Estimates, from a fitted model

# ML-estimated band gap [eV]; ML-estimated thermal conductivity [W/(m K)]; ML-estimated energy of formation [eV/atom]; ML-estimated dielectric constant
Mg2.82Zn0.18As2 | 1.9 2.5 -0.73 15
Pb0.15Sn0.85Se | 0.47 0.75 -0.43 120
K2Zn(GeSe3)2 | 2.2 0.8 -0.80 9
Mg2Dy3Sb3O14 (space group #166) | 4.6 2.5 -2.79 16
K2FeSe2 | 1.6 1.5 -1.07 8
Cs4HgSe3.8S0.2HO0.5 | 1.8 0.33 -0.97 9
BaMg2In2Se6 | 2.5 0.79 -1.26 11
Ce3FeAlS7 | 1.8 1.3 -1.94 15
Na2TiS3 | 1.8 1.3 -1.47 22
Sn0.59Si0.41Cu2S3 | 1.4 1.7 -0.48 11
RbCdI3 | 3.1 0.37 -1.13 9
Mn0.4Cd0.6HgS2 | 1.9 0.9 -0.54 13
Ca9CdSnN8 | 2.0 2.4 -0.89 15
Cs2SnBr3Cl3 | 3.5 0.58 -1.63 6.7
CsHo3Ge2O8F2 | 5.6 2.0 -3.18 11
Cs4Zn2SnS6 | 3.1 0.64 -1.23 8
Ca3.53Dy0.47Bi3 | 0.36 0.9 -0.99 20
AlH7C3S2 | 4.7 2.7 -0.25 4.3
Li3TeClO4 | 4.5 2.5 -1.89 7.0
Na2AgS3C3N3 | 3.6 1.3 -0.13 7.5
TlGeCl2.91F0.09 | 3.7 0.39 -1.04 15
Ta3Cu2S6Se | 0.74 1.4 -0.95 20
NaCdCO3F | 5.3 2.0 -1.91 11
PrLaS3 | 2.2 1.4 -2.41 21